Predictions of a model fitted to DFT (not simulated directly).

Q: What does ML-r²SCAN+rVV10 give for 4H-CdBr2 (0001) [4H polytype] on cubic CdTe (111)B (remark: this method failed a lab check)?
A: The ideal work of separation is 0.19 J/m2.

Q: What does ML-r2SCAN meta-GGA give for the Sc3Co2Au2 (116) surface [I4/mmm]?
A: The specific surface energy is 1.58 J/m2.

Task: estimate the ML-r2SCAN meta-GGA result for K3AuS2 [R-3c].
Answer: r2SCAN-BTE orientationally averaged lattice thermal conductivity at 300 K in the isotopically pure limit 1.57 W/m·K

Q: What does ML-r²SCAN+rVV10 with HSE06 band edges give for Ru on Y's site in Y2Sn3Te6 [C2/m] (in the growth that favours it most) (remark: further charges may be stable)?
A: The formation energy ΔEf with the Fermi level at the center of the bandgap is 1.34 eV.

Q: What does ML-r²SCAN+rVV10 give for rock-salt MgO (100) on Sr3Sb4 (010) (Fdd2) (remark: this method failed a lab check)?
A: The ideal work of separation is 0.43 J/m2.

Task: estimate the ML-DFT (PBEsol) result for Ta3Bi [Pm-3n].
Answer: shear modulus 72 GPa

Q: What does ML-r2SCAN meta-GGA give for Al3Ir on amorphous Al2O3 (remark: a learned potential made the glass; this method failed a lab check)?
A: The EWF is 3.65 eV.

Q: What does ML-r2SCAN meta-GGA give for amorphous Sr31Si28Ir22La19 oxide (remark: a learned potential made the glass)?
A: The ε(0) is 13.0.

Q: What does ML-r²SCAN+rVV10 give for the Ba31GaTe16Se32 (110) surface [Cm]?
A: The specific surface energy is 0.46 J/m2.

Task: estimate the ML-r²SCAN+rVV10 result for BaScSe2F [P4/mmm].
Answer: incompressibility 71 GPa

Task: estimate the ML-r²SCAN+rVV10 result for C13H5Cl4N2S [P-1].
Answer: enthalpy of formation 0.05 eV per atom

Q: What does ML-HSE06 + spin-orbit coupling give for the InxGa1−xSb (x = 0.125)/AlxGa1−xSb (x = 0.1875) interface on a (001) InP substrate (remark: this method failed a lab check)?
A: The VBO (first layer relative to the second layer) is 0.14 eV.

Q: What does ML-r²SCAN+rVV10 give for Mo(110) on TiSi(110) (FeB structure) (remark: this method failed a lab check)?
A: The ideal work of separation is 3.95 J/m2.

Task: estimate the ML-HSE06 hybrid DFT result for Y14Si10W2O47 [P-1].
Answer: ε∞ 3.37

Q: What does ML-HSE06 + spin-orbit coupling give for the Si1−xGex (x = 0.03125)/Si1−xGex (x = 0.40625) interface on a (001) Si0.375Ge0.625 substrate (remark: this method failed a lab check)?
A: The CBO (second layer relative to the first layer) is 0.34 eV.

Task: estimate the ML-r2SCAN meta-GGA result for Mg6PdAu5 [Immm].
Answer: incompressibility 94 GPa

Q: What does ML-r2SCAN meta-GGA give for a neutral V_Ge center in Dy2MgGe2 [P4/mbm] (Ge-rich limit)?
A: The formation enthalpy is 2.71 eV.

Task: estimate the ML-r2SCAN meta-GGA result for SnMoO4 [I41/a].
Answer: CBM effective mass 1.74 m_e

Q: What does ML-r²SCAN+rVV10 give for cubic ScS (100) on cubic ScPt (110) (remark: this method failed a lab check)?
A: The ideal work of separation is 1.50 J/m2.

Q: What does an ML model of a learned potential give for amorphous aluminum silicon zirconium oxide (Si/(Al+Si+Zr) = 0.3, Zr/(Al+Si+Zr) = 0.1)?
A: The dens. is 2.94 g/cm³.

Q: What does an ML model of the study of adsorption in HSE06+D4 (starting from r²SCAN's structures) give for the La3In3AlGe2 (11-21) surface [P-62m]?
A: The adsorption energy of chlorine from HSE06 with the D4 dispersion correction is -2.39 eV.

Task: estimate the ML-HSE06 hybrid DFT result for a Lu_In center in Sr3InAs3 [R3] (remark: further charges may be stable).
Answer: acceptor level (0/−1) above Ev 1.60 eV

Q: What does ML-r²SCAN+rVV10 give for P63/mmc Mg(10-11) on P2/c ScNbO4(110) (remark: this method failed a lab check)?
A: The ideal work of separation is 1.12 J/m2.

Q: What does ML-DFT (PBEsol) give for Hf3Sb3S8 [P-6]?
A: The enthalpy of formation is -1.04 eV per atom.